Approximate values: calculated results with some random noise added.

Next is B_Ge or B_Si at the Ge/Si0.25Ge0.75(001) heterointerface (2D concentration of 1.59×10¹⁴ atoms per cm²) (remark: the alloy is an ordered stand-in), where approximate DFT (r2SCAN) puts the segregation energy (from the interior of Ge) at about 0.10 eV.
For a C–Cl defect pair (C_S–Cl_S) in 2H-MoS2, the approximate hybrid DFT (HSE06) binding energy (positive if they attract) (between neutral defects) is about 0.4 eV.
For a system consisting of Ca on Hf's site next to Si on Hf's site in monoclinic HfO2 (P21/c) (remark: the host may rearrange around Ca_Hf–Si_Hf(0); the host may rearrange around Ca_Hf(0)), the approximate hybrid DFT (HSE06) binding energy (positive if they attract) (between neutral defects) is 1.42 eV.
Note that the approximate DFT (r2SCAN) migration barrier (in all three dimensions) for S diffusing interstitially in ZnSe (neutral) is 0.12 eV.
This section concerns a W–vacancy defect pair (W_Hf–V_O) in monoclinic ordered Hf0.5Zr0.5O2 (#7, alloy in an ordered configuration) (remark: some electrons of W_Hf–v_O(-3) may be the host's own), whose transition level above valence band (-2/-3) in approximate hybrid DFT (HSE06) is 4.94 eV.
The approximate r²SCAN+rVV10 with HSE06 band edges value of the electron barrier for Pm-3m PdCu3(100) on Pcca BiGaO3(001) (remark: this method failed a lab check: a barrier's change between two metals on one substrate) is 0.20 eV.
With exchange and correlation described by approximate DFT (r2SCAN), the unrelaxed work of separation for a-SiO2 with an AlTa metal gate (remark: a learned potential made the glass) is about 0.85 J/m².
Entry for a LaOI/In2Se3-tet van der Waals heterostructure: approximate r²SCAN+rVV10 with HSE06 band edges electron barrier from the lower sheet into the upper = about 1.04 eV.
The approximate r²SCAN+rVV10 with HSE06 band edges value of the electron barrier from the lower sheet into the upper for a WTeS/MgPSe3 van der Waals heterostructure is about -0.30 eV.
The predicted binding energy (positive if they attract) (between neutral defects) for N on O's site next to N on O's site in MgO (Fm-3m), using approximate hybrid DFT (HSE06), is about 0.4 eV.
Estimated valence offset (film less substrate) for C2/m MgV2O6(10-1) on P21/c La2SiO5(010) (approximate r²SCAN+rVV10 with HSE06 band edges): -0.16 eV.
Method: approximate r²SCAN+rVV10 with HSE06 band edges; property: conduction offset (film less substrate); structure: orthorhombic LaLuO3(100)/cubic CdS(110); value: about 3.1 eV.
For the segregation energy from the bulk for the P-doped a-Ti0.50(Si,Ge)0.50/Si0.5Ge0.5 contact (wide sample 3, dopant on Si site 2 in plane 4, coordination: 1 Ge + 3 Si), the approximate HSE06 + spin-orbit coupling value is -0.96 eV.
Note that the approximate DFT (r2SCAN) segregation energy (from the interior of Si0.5Ge0.5) for interstitial O at the Si0.5Ge0.5/Si(001) interface (2D concentration of 0.84×10¹⁴ atoms per cm²) (remark: the alloy is an ordered stand-in) is -0.02 eV.
